formula & space group & system & theory & remark & result \\
\hline
I4/mmm Rb2CaH4(001) on I-43d Th3Sb4(110) & - & - & ML-r2SCAN+rVV10 & this method failed a lab check & work of separation W$_{sep}$ 0.43 J m-2 \\
Ni$_{2}$Bi$_{2}$Sr$_{8}$O$_{13}$ & Cm & - & ML-DD-RSH-CAM with spin-orbit coupling & - & estimated energy gap 3.32 eV \\
RuAs$_{3}$(10$\bar{1}$7) & R$\bar{3}$m & - & ML-RPBE & - & DFT (RPBE) adsorption energy for H* -0.10 eV \\
Sr$_{3}$TaMn$_{2}$Nb$_{7}$Zn$_{3}$ & R$\bar{3}$m & - & ML-r2SCAN & - & ΔH$_{f}$ 0.10 eV/atom \\
Ba$_{2}$SrO$_{3}$ & Immm & Pr$_{\mathrm{Sr}}$ & ML-r2SCAN with HSE06 band edges & further charges may be stable; 4f levels left out & ε(+/0) − E$_{v}$ 3.53 eV \\
Al(111)/NiSi(011) (MnP type) & - & - & ML-r2SCAN+rVV10 & this method failed a lab check & work of separation W$_{sep}$ 2.27 J m-2 \\
LiTaN2 & R-3m & (0001) surface & ML-r2SCAN & - & VBM depth below vacuum 3.19 eV \\
Ga$_{15}$Ni & Pm$\bar{3}$m & - & ML-PBEsol & - & ρ(300 K) 14.3 micro-ohm cm \\
Sr3OPt & R3m & (12-32) surface & ML-PBEsol & - & surface energy 0.52 J m-2 \\
MoNiZr2Te2 & P-4m2 & - & ML-r2SCAN & - & electronic dielectric permittivity ε$_{el}$ (r2SCAN meta-GGA) 20.7 \\
largely disordered IrPb/Al$_{2}$O$_{3}$, interfacial oxygen 4.5 nm⁻² & - & - & ML-r2SCAN & a learned potential made the glass & work of separation W$_{sep}$ without relaxation 1.62 J m-2 \\
Y$_2$La$_6$LiBaN$_9$(010) slab & P2/c & from the bulk band edges & ML-HSE06 & - & VBM depth below vacuum 2.77 eV \\